Estimated by a model fitted to DFT

ML-estimated r2SCAN+rVV10 run on Pm-3m CoAl(100) on I41md NbP(101) finished: W_sep = 5.09 J/m2
ML-estimated r2SCAN+rVV10 run on SrGa₂Te₄(010) (Cccm) on HfSiO₄(100) (I4₁/amd) finished: W_sep = 0.66 J/m2
ML-estimated r2SCAN+rVV10 run on LaSn₃(100) (Pm-3m) on TmN(100) (Fm-3m) (remark: this method failed a lab check: work of separation) finished: W_sep = 1.56 J/m2
ML-estimated r2SCAN+rVV10 run on ZrSi(001) (Cmcm) on Hf₃AlN(001) (Cmcm) finished: W_sep = 2.86 J/m2
ML-estimated r2SCAN+rVV10 run on P42/nmc HfO2(100) on P-31m CaSb2O6(10-12) finished: W_sep = 1.99 J/m2
ML-estimated r2SCAN+rVV10 run on Se(10-10) (P3₁21) on BaBr₂(101) (Pnma) finished: W_sep = 0.23 J/m2
ML-estimated r2SCAN+rVV10 run on Zr₂Si(001) (I4/mcm) on V₈N(100) (P4₂/mnm) finished: W_sep = 4.33 J/m2
ML-estimated r2SCAN+rVV10 run on P6222 TaGe2(10-11) on Fm-3m RbCl(110) (remark: this method failed a lab check: work of separation) finished: W_sep = 0.45 J/m2
ML-estimated r2SCAN+rVV10 run on CrB₄(001) (Pnnm) on Sr₃P₂O₈(0001) (R-3m) (remark: this method failed a lab check: work of separation) finished: W_sep = 1.16 J/m2
ML-estimated r2SCAN+rVV10 run on Ca(111) on Al-ended Ta2AlC(0001) (211 MAX structure) (remark: this method has passed no lab check, and failed one on pairs that react) finished: W_sep = 1.89 J/m2
ML-estimated r2SCAN+rVV10 run on HfSi(001) (Pnma) on ZrSe₃(001) (P2₁/m) (remark: this method failed a lab check: work of separation) finished: W_sep = 1.07 J/m2
ML-estimated r2SCAN+rVV10 run on La(100) (Fm-3m) on MgPd(111) (Pm-3m) finished: W_sep = 2.99 J/m2